# A fitted model's guesses

[ML-r2SCAN meta-GGA] bismuth molybdenum oxide Bi6Mo2O15 (C2), at 300 K: lattice contribution to thermal conductivity in the isotopically pure limit = 0.87 W/(m K)
[ML-r2SCAN meta-GGA] thallium gallium chromium sulfide TlGa2CrS6 (C2/c), at 300 K: lattice contribution to thermal conductivity in the isotopically pure limit = 1.72 W/(m K)
[ML-r2SCAN meta-GGA] MgH2 (magnesium hydride) (P4_2/mnm), temperature: 300: average LTC at 300 K excluding isotope scattering, from r2SCAN Boltzmann transport calculations = 46 W/(m K)
[ML-r2SCAN meta-GGA] yttrium rhodium sulfide YRhS (F-43m), at 300 K: lattice contribution to thermal conductivity in the isotopically pure limit = 4.7 W/(m K)
[ML-r2SCAN meta-GGA] mercury lanthanum silver sulfide HgLaAgS3 (Pnma): average LTC at 300 K excluding isotope scattering, from r2SCAN Boltzmann transport calculations = 0.71 W/(m K)
[ML-r2SCAN+rVV10] yttrium scandium telluride YScTe3 (R3m): average LTC at 300 K excluding isotope scattering, from r2SCAN Boltzmann transport calculations = 4.3 W/(m K)
[ML-r2SCAN meta-GGA] cesium calcium tin sulfide Cs2CaSn2S4 (C2/m): average LTC at 300 K excluding isotope scattering, from r2SCAN Boltzmann transport calculations = 1.01 W/(m K)
[ML-r2SCAN meta-GGA] gallium tantalum fluoride GaTaF6 (Ia-3), at 300 K: lattice contribution to thermal conductivity in the isotopically pure limit = 0.54 W/(m K)
[ML-r2SCAN meta-GGA] CdSc2SiP4 (I-4), temperature: 300: average LTC at 300 K excluding isotope scattering, from r2SCAN Boltzmann transport calculations = 7.1 W/(m K)
[ML-r2SCAN meta-GGA] LaSrLiTeO6 (Pc): average LTC at 300 K excluding isotope scattering, from r2SCAN Boltzmann transport calculations = 2.20 W/(m K)
[ML-r2SCAN meta-GGA] B4MoWO12 (P-3m1): average LTC at 300 K excluding isotope scattering, from r2SCAN Boltzmann transport calculations = 5.2 W/(m K)
[ML-r2SCAN meta-GGA] Si2GeC3 (P4): average LTC at 300 K excluding isotope scattering, from r2SCAN Boltzmann transport calculations = 190 W/(m K)